Estimates from a network trained on simulations for known or invented materials (not calculations)

1. Sn(100)–MgF<sub>2</sub>(110) (rutile structure) interface: ML-r²SCAN+rVV10 (remark: this method failed a lab check) ideal work of separation 0.37 J m-2
2. Cu(001)–LaScO<sub>3</sub>(001) (orthorhombic perovskite structure) interface: ML-r²SCAN+rVV10 (remark: this method failed a lab check) ideal work of separation 1.29 J m-2
3. CoAl(110) on ThO2(111) (fluorite structure): ML-r²SCAN+rVV10 (remark: this method failed a lab check) ideal work of separation 1.12 J m-2
4. CoAl(110) on GeO2(100) (rutile structure): ML-r²SCAN+rVV10 (remark: this method failed a lab check) ideal work of separation 1.65 J m-2
5. Hf(0001) on TiC(001) (rock salt structure): ML-r²SCAN+rVV10 (remark: this method failed a lab check) ideal work of separation 3.68 J m-2
6. Cd(0001) on IrO2(101) (rutile structure): ML-r²SCAN+rVV10 (remark: this method failed a lab check) ideal work of separation 1.67 J m-2
7. Ga(010) on Sr-ended SrHfO3(101) (orthorhombic perovskite structure): ML-r²SCAN+rVV10 (remark: this method failed a lab check) ideal work of separation 1.13 J m-2
8. Mo(110)–Hf-terminated HfB<sub>2</sub>(0001) (aluminium diboride structure) interface: ML-r²SCAN+rVV10 (remark: this method failed a lab check) ideal work of separation 5.08 J m-2
9. Pb(111)–TiSi(001) (FeB structure) interface: ML-r²SCAN+rVV10 (remark: this method failed a lab check) ideal work of separation 1.33 J m-2
10. Fe(110)–V-terminated VB<sub>2</sub>(0001) (aluminium diboride structure) interface: ML-r²SCAN+rVV10 (remark: this method failed a lab check) ideal work of separation 5.34 J m-2
11. NiAl(110)–ZrO2-terminated BaZrO<sub>3</sub>(001) (cubic perovskite structure) interface: ML-r²SCAN+rVV10 (remark: this method failed a lab check) ideal work of separation 1.24 J m-2
12. Sn(100)–GeO<sub>2</sub>(100) (rutile structure) interface: ML-r²SCAN+rVV10 (remark: this method failed a lab check) ideal work of separation 0.41 J m-2
13. Pb(111)–LiYF<sub>4</sub>(112) (scheelite structure) interface: ML-r²SCAN+rVV10 (remark: this method failed a lab check) ideal work of separation 0.26 J m-2
14. TiAl(101)–BeAl<sub>2</sub>O<sub>4</sub>(101) (olivine structure) interface: ML-r²SCAN+rVV10 (remark: this method failed a lab check) ideal work of separation 1.76 J m-2
15. Ba(110)–TiSi(110) (FeB structure) interface: ML-r²SCAN+rVV10 (remark: this method failed a lab check) ideal work of separation 1.55 J m-2
16. CoAl(110) on B-ended ReB2(0001) (rhenium diboride structure): ML-r²SCAN+rVV10 (remark: this method failed a lab check) ideal work of separation 3.34 J m-2
17. TiN(001)–PtCoO<sub>2</sub>(11−20) (delafossite structure) interface: ML-r²SCAN+rVV10 (remark: this method failed a lab check) ideal work of separation 2.42 J m-2
18. Pb(001)–OsB<sub>2</sub>(110) (ruthenium diboride structure) interface: ML-r²SCAN+rVV10 (remark: this method failed a lab check) ideal work of separation 1.51 J m-2
19. Ta(110)–TiSi(110) (FeB structure) interface: ML-r²SCAN+rVV10 (remark: this method failed a lab check) ideal work of separation 3.85 J m-2
20. Pb(001)–V<sub>2</sub>C(111) (ζ-Fe2N structure) interface: ML-r²SCAN+rVV10 (remark: this method failed a lab check) ideal work of separation 1.98 J m-2
21. Al<sub>3</sub>Sc(111)–Nb<sub>2</sub>O<sub>5</sub>(100) (B-type pentoxide structure) interface: ML-r²SCAN+rVV10 (remark: this method failed a lab check) ideal work of separation 1.69 J m-2
22. Ir(111)–YB<sub>6</sub>(111) (calcium hexaboride structure) interface: ML-r²SCAN+rVV10 (remark: this method failed a lab check) ideal work of separation 3.29 J m-2
23. Na(110) on PbF2(111) (fluorite structure): ML-r²SCAN+rVV10 (remark: this method failed a lab check) ideal work of separation 0.60 J m-2
24. Pt(001)–RuSi(110) (caesium chloride structure) interface: ML-r²SCAN+rVV10 (remark: this method failed a lab check) ideal work of separation 4.53 J m-2